tetragonal Nb$_{5}$Ga$_{2}$Tl [I4/mcm] was studied in ML-DFT-r2SCAN, where its lowest volume plasmon energy E$_{p}$ equals 18.1 eV.

monoclinic MgInGaO$_{4}$ [C2/m] was studied in ML-r2SCAN+U, where its average volume per atom equals 11.6 Å³/atom.